Properties predicted by machine learning:

* La2MgMoO6 [P2_1/c]: ML-r²SCAN hole effective mass m_h* 9.2 mₑ
* Fr2SrCaP2 [P4/nmm]: ML-r²SCAN+rVV10 hole effective mass m_h* 1.61 mₑ
* Rb3ZnB5O10 [P2_1/c]: ML-r²SCAN+U hole effective mass m_h* 16.9 mₑ
* NaLiAl3SbTe4 [Imm2]: ML-r²SCAN hole effective mass m_h* 0.70 mₑ
* Na2Re3S6 [C2/c]: ML-r²SCAN hole effective mass m_h* 1.56 mₑ
* BCo3O6 [Pbam]: ML-r²SCAN+U hole effective mass m_h* 4.9 mₑ
* MgZn4Se5 [Cmc21]: ML-r²SCAN hole effective mass m_h* 0.96 mₑ
* Fr3ZnH5 [P6_3/mmc]: ML-r²SCAN hole effective mass m_h* 1.07 mₑ
* Cu2HgSiSe2S2 [Fmm2]: ML-r²SCAN hole effective mass m_h* 0.87 mₑ
* Sr3FeO4F [I4/mcm]: ML-r²SCAN+U hole effective mass m_h* 6.7 mₑ
* AuNiPaS3 [Pm]: ML-r²SCAN hole effective mass m_h* 1.39 mₑ
* Rb2Ba3NpO6 [Cmm2]: ML-r²SCAN hole effective mass m_h* 20.1 mₑ
* Mg11Cd2O13 [Immm]: ML-r²SCAN+U hole effective mass m_h* 1.33 mₑ
* MgPdGeO4 [Pnma]: ML-r²SCAN+U hole effective mass m_h* 2.52 mₑ
* In2Te2Pt2Se5S5 [Pnma]: ML-HSE06 with spin-orbit coupling where it matters, averaged at 300 K HSE06 mean hole effective mass m_h* 1.33 mₑ
* Cu6Ge5O14(SO4) [P1]: ML-r²SCAN+U hole effective mass m_h* 12.4 mₑ